Compound & Space group & System & Theory & Remark & Result \\
\hline
ruthenium (Ru) & P6$_{3}$/mmc, hexagonal & dilute Ta solute & ML-DFT-r2SCAN & - & solution energy referenced to the solute's elemental chemical potential -0.71 eV \\
Rb2KTcO4 & I-4 & - & ML-DFT-r2SCAN & - & conduction-band effective mass 3.1 m₀ \\
hexagonal molybdenum phosphide(10$\bar{1}$1) surface & - & - & ML-DFT-r2SCAN & - & surface formation energy 2.16 J/m^2 \\
amorphous SiO2/HfO2 with an oxide layer of Ce, at 3.6×10¹⁴ cations/cm² & - & - & ML-DFT-r2SCAN & a learned potential made the glass; this method failed a lab check; the HfO2 is largely crystalline & ΔV$_{th}$ -0.486 V \\
Ra$_{2}$V$_{3}$O$_{8}$(OF) & P2$_{1}$/m, monoclinic & - & ML-DFT-HSE06 & - & high-frequency dielectric constant 3.58 \\
ZnGa$_{4}$Se$_{5}$(20$\bar{2}$1) surface & P$\bar{3}$m1, trigonal & - & ML-DFT-r2SCAN & - & ionization potential 5.59 eV \\
YCoSn2 & P21/m & (010) surface & ML-DFT-r2SCAN & - & work function Φ 4.20 eV \\
Na$_{3}$InV$_{2}$O$_{8}$ & C2/m, monoclinic & - & ML-DFT-HSE06 & - & predicted energy band gap 4.89 eV \\
NaH6TeO6Br & R3 & - & ML-r2SCAN+rVV10 & without LO-TO splitting & highest-frequency Γ mode without LO–TO splitting 3452 cm⁻¹ \\
amorphous Si$_{22}$Sb$_{16}$Te$_{62}$ & - & - & ML-r2SCAN+rVV10 & a learned potential made the glass & E 18.1 GPa \\
In$_{0.125}$Ga$_{0.875}$As$_{0.6875}$Sb$_{0.3125}$/In$_{0.1875}$Al$_{0.8125}$As$_{0.6875}$Sb$_{0.3125}$ interface, pseudomorphic on InP(001) & - & - & ML-HSE06+SOC & this method failed a lab check & valence band step from In$_{0.1875}$Al$_{0.8125}$As$_{0.6875}$Sb$_{0.3125}$ to In$_{0.125}$Ga$_{0.875}$As$_{0.6875}$Sb$_{0.3125}$ 0.38 eV \\
Ca$_{2}$Pt$_{3}$InMg$_{4}$ & P1, triclinic & - & ML-DFT-r2SCAN & - & formation energy per atom -0.73 eV per atom \\
Al$_{0.0625}$Ga$_{0.9375}$As$_{0.5625}$Sb$_{0.4375}$/InP interface, pseudomorphic on Ge(110) & - & - & ML-HSE06+SOC & this method failed a lab check & valence band step from InP to Al$_{0.0625}$Ga$_{0.9375}$As$_{0.5625}$Sb$_{0.4375}$ 0.80 eV \\
PbCl$_{2}$(001)/SrTiO$_{3}$(110) & - & - & ML-r2SCAN+rVV10 with HSE06 band edges & - & valence band step from SrTiO$_{3}$ to PbCl$_{2}$ -0.22 eV \\
FeRh2O6 & P-31m & - & ML-r2SCAN+U & - & free-carrier plasma frequency 1.54 eV \\
CoB(110) on top of WC(10$\bar{1}$1), fit 3 & - & - & ML-r2SCAN+rVV10 & this method failed a lab check & ideal work of separation (W$_{sep}$) 5.01 J/m^2 \\
tellurium (Te) & P3$_{1}$21, trigonal & H$_{\mathrm{i}}$ & ML-DD-RSH-CAM & further charges may be stable & (+/0) defect level above the top of the valence band 0.50 eV \\
solid solution of carbon in molybdenum at a temperature of 650 K & - & - & ML-DFT-r2SCAN & - & Gibbs energy of GB segregation -2.25 eV \\
I4/mcm W2B(001) on P42/mmc PtS(101) & - & - & ML-r2SCAN+rVV10 with HSE06 band edges & this method failed a lab check & E$_{c}$ − E$_{F}$ at the interface 0.79 eV \\
Cu$_{3}$GeO$_{4}$ & P$\bar{4}$3n, cubic & neutral V$_{\mathrm{O}}$, in the oxygen-rich limit & ML-DFT-r2SCAN & - & E$_{form}$ 2.83 eV \\
Rb$_{2}$Y$_{2}$TeSe$_{2}$S & Pnma, orthorhombic & - & ML-r2SCAN+rVV10 & - & predicted energy band gap 1.83 eV \\
a-ZrO$_{2}$/La$_{3}$W interface, interfacial oxygen 4.5 nm⁻² & - & - & ML-DFT-r2SCAN & a learned potential made the glass; this method failed a lab check & effective work function 3.47 eV \\
Mo in hcp Co at 800 K & - & - & ML-DFT-r2SCAN & - & Gibbs energy of GB segregation -0.25 eV \\
amorphous Sn$_{19.9}$In$_{7.9}$Zn$_{7.9}$Ga$_{1.9}$O$_{62.4}$ & - & - & ML-DFT-r2SCAN & a learned potential made the glass & static k value 14.9 \\
BaZnPdS & Cmcm, orthorhombic & 300 K & ML-DFT-r2SCAN & - & isotopically pure κ$_{ph}$ 1.94 W/mK \\
Zr$_{5}$Sn$_{5}$O$_{14}$ & P1, triclinic & - & ML-r2SCAN+U & - & predicted energy band gap 1.24 eV \\
amorphous Sb34Y33Al33 oxide & - & - & ML-DFT-HSE06 & a learned potential made the glass & predicted band gap (tail states included) 4.41 eV \\
germanium disulfide (GeS$_{2}$) & I4$_{1}$/acd, tetragonal & (112)-oriented surface & ML-r2SCAN+rVV10 & - & surface formation energy 0.49 J/m^2 \\
C6H6MnN4S2 & P21/c & - & ML-DFT-HSE06 & - & high-frequency dielectric constant 2.95 \\
Ta$_{2}$Ti$_{7}$B$_{12}$Ru & P4$_{2}$/mmc, tetragonal & - & ML-DFT-r2SCAN & - & formation energy per atom -0.98 eV per atom \\
Pb(111) coating on LaOBr(001) & - & - & ML-r2SCAN+rVV10 & this method failed a lab check & separation work 0.24 J/m^2 \\
Tb2Ti2O7 & Fd-3m & - & ML-DFT-r2SCAN & - & electronic contribution to the dielectric constant from r2SCAN 5.45 \\